## film of SnS₂(0001) on RuSe₂(100)
ML-r2SCAN+rVV10 results
remark: this method failed a lab check
W_sep: 0.45 J m⁻²

## ML ZrSe₃/VSe₂
ML-r2SCAN+rVV10 results
work of separation without relaxation: 0.30 J m⁻²